Surrogate-model predictions

{"formula": "Tl(0001) on TiO2(001) (brookite structure)", "xc": "ML-predicted r2SCAN+rVV10", "remark": "this method failed a lab check: a work of adhesion's change between two substrates", "separation work [J m-2]": 0.5}